Estimated by a model fitted to DFT

estimated r²SCAN+rVV10 run on Fm-3m Pt(110) on R-3m RbErS2(0001) (remark: this method failed a lab check: work of separation) finished: ideal work of separation (W_sep) = 0.57 J m-2
estimated r²SCAN+rVV10 run on R-3m BaGeF6(10-10) on F-43m BeS(110) finished: ideal work of separation (W_sep) = 0.26 J m-2
estimated r²SCAN+rVV10 run on Au(111)/WSi2(001) (molybdenum disilicide type) interface (remark: this method has passed no lab check, and failed one on pairs that react) finished: separation work = 2.58 J m-2
estimated r²SCAN+rVV10 run on I4/mcm Co2B(101) on Im-3m Li(110) finished: ideal work of separation (W_sep) = 2.6 J m-2